Rough figures, taken from calculations and perturbed at random.

Here the band offset CBM(InGaAs2) − CBM(AgLaOS) for an InGaAs2 (100) [zincblende (110)]/AgLaOS (102) heterostructure is given by approximate r2SCAN+rVV10 with HSE06 band edges as about -0.19 eV.
The approximate DFT-HSE06 result for the E_bind (neutral defects, energy released on pairing) of the P–Si complex (P(Si)–Si(N)) in beta-silicon nitride (P63/m, #176) (remark: P_Si–Si_N(0) can rearrange into a lower defect; P_Si–Si_N can rearrange into a lower defect) is about 4.21 eV.
The approximate DFT-r2SCAN result for the migration barrier in the (0 0 1) plane of K diffusing interstitially in aluminum nitride (AlN) (charge state +1) (remark: r2SCAN's barrier changed by +0.34 eV from the smaller supercell to the larger, so it may not be converged in the cell's size) is 1.7 eV.
If approximate DFT-HSE06 is used for the Al–Ge complex (Al(Si)–Ge(Si)) in 4H-silicon carbide, the resulting E_bind (neutral defects, energy released on pairing) is -0.5 eV.
In the case of Br diffusing interstitially in tin dioxide (SnO2) (P42/mnm, #136, rutile, charge state -1) (remark: In r2SCAN a form with the displaced host atom further from the guest, or the host further rearranged, lies up to 0.5 eV below the lowest compact form), the upper limit of the migration energy for three-dimensional diffusion from approximate DFT-r2SCAN is 0.21 eV.
If you need the ideal work of separation (W_sep) for a hexagonal C (0001)/MoC (11-20) junction, approximate r2SCAN+rVV10 gives 0.26 J m-2.
With the approximate DFT-HSE06 functional, the charge-state transition level (2+/1+) under the CBM for Y on Ge's site next to interstitial H in α-quartz GeO2 (P3121) (remark: the host may rearrange around Y_Ge–H_i(+2)) works out to about 4.30 eV.
If approximate HSE06 + spin-orbit coupling is used for the ZnxCd1−xSe (x = 0.8125)–In0.3125Ga0.6875As0.625P0.375 heterointerface, pseudomorphic on Ge(110), the resulting band offset VBM(Zn0.8125Cd0.1875Se) − VBM(In0.3125Ga0.6875As0.625P0.375) is about -0.9 eV.
System: Ga in Ni at 450 K; functional: approximate DFT-r2SCAN; E_seg,min: -0.8 eV.
The approximate r2SCAN+rVV10 prediction for the separation work of the interface between Be (0001) and MgB-terminated MgB2 (10−14) is about 2.2 J m-2.
We consider the Hf–vacancy complex (Hf(Ga)–V(O)) in monoclinic gallium oxide (remark: Hf_Ga–v_O(+3) has rearranged away from the named sites), for which the approximate DFT-HSE06 E_bind (Hf(Ga)¹⁺ + V(O)²⁺ → (Hf(Ga)–V(O))³⁺, energy released on pairing) is about -0.52 eV.
The table lists the approximate DFT-r2SCAN solute–vacancy binding energy E_b (E_b > 0 for attraction) for vacancy-assisted diffusion of substitutional Zn on Nb sites in niobium (Nb) as 0.33 eV.
For reference, the approximate DFT-r2SCAN migration barrier in the (0 0 1) plane for vacancy-assisted diffusion of substitutional Te on As sites in InGaAs2 (P-4m2, #115, ordered zinc-blende, charge state +2) (remark: The guest and the vacancy have formal charges of one sign, so they may repel, and be kept together only by the definition; In r2SCAN, at the highest saddle, a mostly filled level lies 0.22 eV above the host's conduction edge, so with that method's gap the defect may not hold this charge there) is about 2.7 eV.
In this work, the E(d = 4.27 Å) − E(nearest pair) for q = -2 (lowest found) for the Al–N complex (Al(Ti)–N(O)) in anatase titanium dioxide (I41/amd, #141) at the approximate DFT-r2SCAN level is -0.32 eV.
